CsSb2Se4 (P-1, No. 2) was studied in ML-r2SCAN+rVV10, where its B_0 equals 20.5 GPa.